Surrogate-model predictions

compound  functional  remark  work of separation [J/m²]
tetragonal MnGa(001)/cubic KCl(100) interface  estimated r2SCAN+rVV10  this method failed a lab check: work of separation  0.35
Fm-3m CaF2(111) on Fm-3m RbF(100)  estimated r2SCAN+rVV10  -  0.26
Tl(0001) in contact with caesium chloride-type RuSi(110)  estimated r2SCAN+rVV10  this method has passed no lab check, and failed one on pairs that react  1.44
α-MoB(001)/rutile RuO2(101) interface  estimated r2SCAN+rVV10  -  2.98
Cmcm Nb2B3(010) on P-31m Ta2N(10-10)  estimated r2SCAN+rVV10  -  3.99
P4/mbm Hf3Ge2(111) on P-3m1 Nd2O2Se(01-11)  estimated r2SCAN+rVV10  this method failed a lab check: work of separation  1.63
Pb(111) in contact with monazite-type LaPO4(010)  estimated r2SCAN+rVV10  this method failed a lab check: a work of adhesion's change between two substrates  0.34
rock-salt InTe(111)/tetragonal CoGa3(111) interface  estimated r2SCAN+rVV10  -  1.35